Note: every value here is a machine-learned estimate of the named method's result; none was calculated or measured. Some random noise has been added.

The work of separation (relaxed, with the impurity staying on whichever surface gives the lower energy) for In(101) on ZrC(110) (rock salt structure) with 7.5 atoms of carbon per square nanometre between them (remark: not checked against measurements), according to ML-predicted DFT-r2SCAN, is 0.13 J/m2.
Density functional theory with ML-predicted r2SCAN+rVV10 puts the film-substrate work of separation (including relaxation, with the impurity remaining on the surface where it is more stable) for Nb(110) deposited over chromium at 11.5 atoms per nm² on HfO<sub>2</sub>(-111) (baddeleyite structure) (remark: this method failed a lab check: a work of adhesion's change between two substrates) at about 2.0 J/m2.
We report the ML-predicted DFT-r2SCAN interfacial work of separation (both surfaces relaxed, impurity retained by the one that binds it more strongly) for Ta(110) on C-terminated Ti<sub>3</sub>AlC(111) (antiperovskite structure) with oxygen at an areal density of 2.2 nm^-2 between them (remark: not checked against measurements) as 4.6 J/m2.
As for Cu(111)/RhSi(001) (FeSi structure) with nitrogen at a coverage of 0.40 ML between film and substrate (remark: not checked against measurements), the film-substrate work of separation (including relaxation, with the impurity remaining on the surface where it is more stable) with ML-predicted DFT-r2SCAN comes out at 1.37 J/m2.
According to ML-predicted DFT-r2SCAN, the separation energy per unit area (after relaxation, impurity kept on the side that minimizes the energy) for Ru(0001) deposited over nitrogen at an areal density of 12.5 nm^-2 on Ta<sub>2</sub>O<sub>5</sub>(100) (B-type pentoxide structure) (remark: not checked against measurements) equals 0.14 J/m2.
Going by ML-predicted r2SCAN+rVV10, the relaxed work of separation for Ag(111) in contact with B-terminated TiB<sub>2</sub>(0001) (aluminium diboride structure) across an interface containing an amount of sulfur equivalent to 0.86 ML (remark: this method has passed no lab check, and failed one on pairs that react) should be 1.0 J/m2.
Result for the Cr(110)/Ta<sub>2</sub>C(01-11) (anti-CdI2 structure) interface with a sheet density of 3.4e14 boron atoms per cm² (remark: not checked against measurements), ML-predicted DFT-r2SCAN level, interfacial work of separation (both surfaces relaxed, impurity retained by the one that binds it more strongly): 4.5 J/m2.
Result for Y(0001) bonded to HfC(001) (rock salt structure) with fluorine impurities at 2.8e14 cm⁻² in between (remark: this method has passed no lab check, and failed one on pairs that react), ML-predicted r2SCAN+rVV10 level, work of separation (relaxed separated slabs minus the joined interface, per unit area, with the impurity on its preferred side): 2.44 J/m2.
The ML-predicted r2SCAN+rVV10 prediction for the relaxed separation work of the interface between Sb(0001) and MoO<sub>2</sub>(010) (tugarinovite structure) containing 1.1e15 atoms/cm² of silicon (remark: this method has passed no lab check, and failed one on pairs that react) is 0.41 J/m2.
The relaxed work of separation (cost per unit area of detaching the film, with the impurity on the more favourable face) obtained with ML-predicted r2SCAN+rVV10 for In(101)/ZrC(110) (rock salt structure) with fluorine at a dose of 6.4e14 cm^-2 between film and substrate (remark: this method has passed no lab check, and failed one on pairs that react) is about 1.9 J/m2.
According to ML-predicted r2SCAN+rVV10, the relaxed adhesion energy (work per area to split the interface, minimized over which surface keeps the impurity) for the interface between Ir(001) and YVO<sub>4</sub>(100) (zircon structure) containing chlorine at an areal density of 10.1 nm^-2 (remark: this method failed a lab check: a work of adhesion's change between two substrates) equals 0.50 J/m2.
[ML-predicted r2SCAN+rVV10] The interfacial work of separation for Tl(0001) bonded to W<sub>2</sub>C(101) (ζ-Fe2N structure) with 1.3e15 atoms/cm² of sulfur in between (remark: this method has passed no lab check, and failed one on pairs that react) is 0.9 J/m2.
The ML-predicted r2SCAN+rVV10 functional places the relaxed work of separation (impurity left on the energetically preferred surface) for the TiN(001)/HfSi(111) (FeB structure) interface after the addition of chlorine at a dose of 3.1e14 cm^-2 (remark: this method has passed no lab check, and failed one on pairs that react) at about 0.3 J/m2.
The ML-predicted DFT-r2SCAN value of the impurity-modified work of separation for TiO2-terminated SrTiO<sub>3</sub>(001) (cubic perovskite structure) covered first with carbon at an areal density of 7.9 nm^-2 and then with Ni(001) (remark: not checked against measurements) is about 1.2 J/m2.
